Machine-learning estimates, not calculations

[ML-estimated r²SCAN+rVV10] Pnma PtSi(011) on P2/c ZnWO4(110) (remark: this method failed a lab check: work of separation): interface separation energy = 2.3 J/m²
[ML-estimated r²SCAN+rVV10] CaTi2O4 (001) grown on Cu2GeTe3 (121): interface separation energy = 1.3 J/m²
[ML-estimated r²SCAN+rVV10] GaF3 (01-12) grown on ZnV2O6 (001): interface separation energy = 0.8 J/m²
[ML-estimated r²SCAN+rVV10] Os(0001) on In2O3(11−20) (corundum structure) (remark: this method failed a lab check: a work of adhesion's change between two substrates): work of interfacial separation per unit area = 2 J/m²
[ML-estimated r²SCAN+rVV10] SiGe (110) grown on ScPtSb (110): interface separation energy = 2 J/m²
[ML-estimated r²SCAN+rVV10] TiSi (001) grown on NbP (101): interface separation energy = 2.8 J/m²
[ML-estimated r²SCAN+rVV10] Bi4Si3O12 (110) grown on Sr2SnS4 (100): interface separation energy = 0.7 J/m²
[ML-estimated r²SCAN+rVV10] OsSb2 (110) grown on GdGaO3 (001): interface separation energy = 0.7 J/m²